At the ML-r²SCAN level, the (11-22) surface plane of BaGa3 in P63/mmc, #194 shows a surface formation energy of 0.61 J/m2.

According to ML-r2SCAN+U, K13Fe17O32 in I-4 (remark: without LO-TO splitting) has a maximum zone-center phonon frequency (no LO-TO splitting) of 794 cm-1.

According to ML-r2SCAN and r2SCAN+rVV10, SiGeTe2S in P21/c, #14 has a static relative permittivity of 10.9.

According to ML-r2SCAN+rVV10, Ga4Sb3P in I-42m has a predicted energy band gap of 0.76 eV.

At the ML-r2SCAN+rVV10 level, a V_{Ni}^0 center in CdNi3S4 in P42/m, #84 (nickel chemical potential at its upper limit) shows a formation enthalpy of 1.80 eV.

At the ML-HSE06+SOC level, the junction between ZnxCd1−xSe (x = 0.4375) and In0.4375Ga0.5625As0.6875Sb0.3125, (110) orientation, at the in-plane lattice constant of In0.3125Ga0.6875As (remark: this method failed a lab check) shows a CBM of the second layer relative to the first layer of 0.08 eV.

According to ML-r²SCAN, Pd2Pt2Cu in P-43m, #215 has a modulus of rigidity (G) of 62 GPa.

According to ML-r2SCAN+rVV10, dilute-limit Cu incorporation in Bi in R-3m, #166 has a solution energy relative to the elemental solute of 1.65 eV.

At the ML-HSE06 on a learned potential's paths level, interstitial Mg diffusion in Mg2ZnHg3Se6 in Pm, #6 (ion charge: 1, path: the easiest) shows a migration energy of 0.64 eV.

At the ML-r²SCAN level, La3MgRh3 in Cmcm, #63 shows a plasma frequency of 2.75 eV.

According to ML-PBEsol, Pt3Sn2Ge2 in C2/m, #12 has a bulk resistivity at room temperature of 20.1 μΩ·cm.

According to ML-r2SCAN+U+rVV10, Cs2WOCl5 in I4mm, #107 has a hole effective mass of 11.4 m₀.

According to ML-r2SCAN+rVV10, AlInAs2(100) [zincblende (110)] deposited on Sr3GaN3(0001) (remark: this method failed a lab check) has an ideal work of separation of 1.14 J/m2.

According to ML-HSEsol, Hg2SnGeP4 in I-4, #82 has a static relative permittivity of 17.5.

According to ML-r2SCAN+rVV10 with HSE06 band edges, Fm-3m Cu(100) on Imma BaPbO3(110) (remark: this method failed a lab check) has an electron barrier height of -0.70 eV.

According to ML-DD-RSH-CAM, a Li_{Cd} center in Ba2Cd2O2SeS in P3m1, #156 (remark: further charges may be stable) has a trap level Et − Ev (0/-) of 0.97 eV.